ML estimates for materials that may not exist (not simulated directly).

At the ML-r2SCAN+rVV10 level, triclinic Ag3 Ni21 Sb14 Te16 in P1 shows a heat of formation of -0.20 eV atom⁻¹.
At the ML-r2SCAN+rVV10 level, Si8H7IO2 in P212121 shows a heat of formation of -0.38 eV atom⁻¹.
According to ML-vdW-DF3-opt2, orthorhombic Al1 Ir1 Se3 in Cmmm has a heat of formation of -0.49 eV atom⁻¹.
According to ML-r2SCAN+rVV10, CsHf6Te2 in Cmce has a heat of formation of -0.46 eV atom⁻¹.
According to ML-DFT-r2SCAN, tetragonal Ca1 Mn2 P2 in I4/mmm has a heat of formation of -0.91 eV atom⁻¹.
At the ML-DFT-r2SCAN level, tetragonal Ag1 W2 Y2 in P4/mbm shows a heat of formation of 0.11 eV atom⁻¹.
According to ML-r2SCAN+rVV10, monoclinic Nd2 Ni1 O6 Ti1 in P21/c has a heat of formation of -3.22 eV atom⁻¹.
According to ML-rev-vdW-DF2, monoclinic Se1 Si1 Te1 in C2 has a heat of formation of -0.19 eV atom⁻¹.